# Machine-learning estimates

With ML-r2SCAN+rVV10, we obtain for Rb3AgS2 (R-3c) a hole mass of 9 m_e.

Calculations on SrLi2MgAg3F12 (P42/mnm) with ML-DFT-r2SCAN (remark: without LO-TO splitting) yield a highest zone-center phonon of 528 cm⁻¹.

Calculations on amorphous La62As38 oxide with ML-DFT-HSE06 (remark: a learned potential made the glass) yield a predicted gap with tail states of 5.0 eV.

Calculations on Al8BC5 (R-3m, rhombohedral) with ML-PBEsol + SOC yield a phonon-limited resistivity at 300 K of 44 μΩ cm.

Calculations on interstitial O in SnAsO3F (P21/c) (in the growth that favours it most) with ML-r2SCAN+rVV10 with HSE06 band edges (remark: further charges may be stable) yield a formation energy with Fermi level in mid gap of 1.5 eV.

Calculations on Te in dilute solid solution in A15 niobium metal with ML-DFT-r2SCAN yield a heat of solution from its element of -0.9 eV.

Calculations on TaRu3P2 (Cmmm) with ML-DFT-r2SCAN yield a plasma frequency of 3.5 eV.

Calculations on the CoS2(100) (Pa-3)/HgI2(001) (P4_2/nmc) contact with ML-r2SCAN+rVV10 with HSE06 band edges (remark: this method failed a lab check) yield an electron barrier of 0.2 eV.

Calculations on the TiHf2Te4(20-1) surface (C2/m, monoclinic) with ML-r2SCAN+rVV10 yield a work function of 4.1 eV.

With ML-DFT-r2SCAN, we obtain for YAsO3 (Cm, monoclinic) an electronic permittivity of 3.5.

Calculations on AuScN2 (Pmc2_1, orthorhombic) with ML-GW (G₀W₀@r2SCAN) yield a predicted band gap of 1.6 eV.

Calculations on the Ga3AgP2Se2(110) surface (Fmm2, orthorhombic) with ML-r2SCAN+rVV10 yield a surface energy of 0.7 J/m².